{"formula": "ScYIrAg", "sg": "F-43m", "xc": "ML-DFT-r2SCAN", "plasma frequency ωp [eV]": 5.10}
{"formula": "Mg(0001)–WS2 monolayer interface", "xc": "ML-r²SCAN+rVV10", "energy per unit area to separate the interface into unrelaxed slabs [J m⁻²]": 0.46}
{"formula": "interface of Ga0.3125Al0.6875P with ZnSe0.875S0.125, strained to GaAs (001)", "xc": "ML-HSE06 with spin–orbit coupling", "remark": "this method failed a lab check", "barrier height for holes going from Al0.6875Ga0.3125P to ZnS0.125Se0.875 [eV]": 0.28}
{"formula": "Ti3Sn2O10", "sg": "P-421m", "xc": "ML-DFT-HSE06", "estimated band gap Eg [eV]": 3.49}
{"formula": "Na5HfAs3", "sg": "P21/c", "case": "(11-1) surface", "xc": "ML-RPBE", "RPBE ΔE_ads(*O) [eV]": -0.14}
{"formula": "gold", "case": "dilute Co impurity", "xc": "ML-DFT-r2SCAN", "solution energy relative to the elemental solute [eV]": 0.64}
{"formula": "amorphous Sb3Se65Te32", "xc": "ML-r²SCAN with HSE06's shift", "remark": "a learned potential made the glass; this method failed a lab check", "estimated Eg (Tauc) [eV]": 0.84}
{"formula": "Ba4Ta6GeO20", "sg": "C2/c", "case": "(021) surface", "xc": "ML-DFT-r2SCAN", "E_surf [J m⁻²]": 0.95}
{"formula": "LaNiZn", "sg": "Pnma", "case": "single Zn ↔ Ni site swap, charge: 0", "xc": "ML-DFT-r2SCAN", "energy cost of swapping two nearby atoms [eV]": 0.56}
{"formula": "K2HgPo", "sg": "Fm-3m", "xc": "ML-r²SCAN+rVV10", "E_f [eV per atom]": -0.79}
{"formula": "Fe4Au5Rh", "sg": "P4/mmm", "xc": "ML-DFT-r2SCAN", "E_f [eV per atom]": 0.05}
{"formula": "Sr16LaAgO21", "sg": "Pbcm", "xc": "ML-DFT-r2SCAN", "estimated band gap Eg [eV]": 0.72}
{"formula": "strontium bromate", "sg": "Cc", "xc": "ML-DFT-r2SCAN", "remark": "without LO-TO splitting", "highest phonon wavenumber at q = 0 (without LO–TO splitting) [cm⁻¹]": 848}
{"formula": "MnPt6Sn", "sg": "P4/mmm", "xc": "ML-DFT-r2SCAN", "bulk elastic modulus [GPa]": 223}
{"formula": "amorphous Sb66Ga34 oxide", "xc": "ML-r²SCAN+rVV10", "remark": "a learned potential made the glass", "E [GPa]": 93}
{"formula": "Na4CoNi3P3C2O16", "sg": "R-3c", "xc": "ML-r²SCAN+U", "G [GPa]": 48.4}